Compound	Symmetry	Theory	Estimated volume deformation potential of the band gap a_V [eV]
LiSr2AlS4	P21	ML-r2SCAN+rVV10	2.54